Estimates for ideal, clean interfaces

1. VN(100) [Fm-3m]/BaNb4O6(001) [P4/mmm] interface: ML-r2SCAN+rVV10 ideal work of separation 2.32 J m-2
2. ScAs(100) [Fm-3m]/Cu2CdSiTe4(001) [I-42m] interface: ML-r2SCAN+rVV10 (remark: this method failed a lab check: work of separation) ideal work of separation 0.61 J m-2
3. Ti3SiC2(10-12) [P6_3/mmc]/LaMg(100) [Pm-3m] interface: ML-r2SCAN+rVV10 ideal work of separation 2.51 J m-2
4. Fddd TiSi2(001) on P4/nmm AgLaOS(102): ML-r2SCAN+rVV10 (remark: this method failed a lab check: work of separation) ideal work of separation 1.43 J m-2
5. Be(0001) on top of Mo2C(110) (ζ-Fe2N type): ML-r2SCAN+rVV10 (remark: this method has passed no lab check, and failed one on pairs that react) ideal work of separation 3.89 J m-2
6. YSi2(11-20) [P6/mmm]/Mo3Ga(110) [Pm-3n] interface: ML-r2SCAN+rVV10 ideal work of separation 4.07 J m-2
7. Fd-3m LaPt2(110) on Ia-3 Pr2O3(110): ML-r2SCAN+rVV10 (remark: this method failed a lab check: work of separation) ideal work of separation 1.75 J m-2
8. R-3m Sb2Te3(0001) on P63mc CdSe(10-10): ML-r2SCAN+rVV10 ideal work of separation 0.34 J m-2
9. Mg(10-11) [P6_3/mmc]/La2O2S(01-11) [P-3m1] interface: ML-r2SCAN+rVV10 (remark: this method failed a lab check: work of separation) ideal work of separation 0.73 J m-2
10. Er(10-11) [P6_3/mmc]/LaBi(100) [Fm-3m] interface: ML-r2SCAN+rVV10 ideal work of separation 1.67 J m-2
11. Cr(110) on top of YB-ended YB2(11−21) (aluminium diboride type): ML-r2SCAN+rVV10 (remark: this method has passed no lab check, and failed one on pairs that react) ideal work of separation 4.05 J m-2
12. MgAu(100) [Pm-3m]/Ti5Te4(110) [I4/m] interface: ML-r2SCAN+rVV10 ideal work of separation 1.05 J m-2
13. Nb(110) on top of Co-ended CoSi(111) (FeSi type): ML-r2SCAN+rVV10 (remark: this method has passed no lab check, and failed one on pairs that react) ideal work of separation 4.27 J m-2
14. BaTiO3(100) [P4mm]/TmOI(001) [P4/nmm] interface: ML-r2SCAN+rVV10 ideal work of separation 0.54 J m-2
15. CoCr2O4(110) [Fd-3m]/SrS2(112) [I4/mcm] interface: ML-r2SCAN+rVV10 ideal work of separation 1.39 J m-2
16. Pmmn Cu3Al(001) on P63/mmc Os(0001): ML-r2SCAN+rVV10 ideal work of separation 4.04 J m-2